ML-r2SCAN, against HSE06's band edges predicts that the silver interstitial (Ag_i) in Te2Si (space group #225) has a min(E_T − E_V, E_C − E_T) for the deepest defect level of 0.143 eV.